Surrogate-model predictions

crystal	method	remark	work of separation per unit area [J/m^2]
tetragonal RuO2 (110) on orthorhombic LiC (101)	estimated r2SCAN+rVV10	this method failed a lab check: work of separation	1.37
Pnnm NiSb2(010) on Cc Cu2SiS3(010)	estimated r2SCAN+rVV10	this method failed a lab check: work of separation	0.98
trigonal Sb2Te (0001) on orthorhombic ScGe (001)	estimated r2SCAN+rVV10	-	0.84
cubic CoAl (110) on cubic BaZrO3 (110)	estimated r2SCAN+rVV10	this method failed a lab check: work of separation	1.39
hexagonal Ti3Al (0001) on trigonal BaMg2Bi2 (0001)	estimated r2SCAN+rVV10	this method failed a lab check: work of separation	1.74
orthorhombic K2Se3 (110) on cubic NaI (100)	estimated r2SCAN+rVV10	-	0.18
orthorhombic BaSiO3 (001) on hexagonal WSe2 (0001)	estimated r2SCAN+rVV10	-	0.33
orthorhombic SiSe2 (100) on orthorhombic SrZnO2 (001)	estimated r2SCAN+rVV10	-	0.26